Estimates, from a fitted model

For each compound: ML-estimated shear modulus [GPa]; ML-estimated incompressibility [GPa]; ML-estimated thermal conductivity κ [W/(m K)]; ML-estimated volume per atom [Å³ per atom]
Sc2SiTe5 | 18.9 33.7 1.20 29.3
HfWO | 131 258 17.6 13.81
Sr7Hf2O11 (strontium hafnium oxide) | 61 103 2.06 15.47
NbBaScSO8 | 35.2 62 1.89 14.63
Cd2Si (cadmium silicide) | 33.3 63 7.4 21.9
Ti3Si0.7Ge0.3C2 | 137 176 34.0 12.06
Ba2Fe3Te3O12 | 25.9 51 1.84 15.72
CuP2H12O12 | 17.2 30.3 2.23 8.91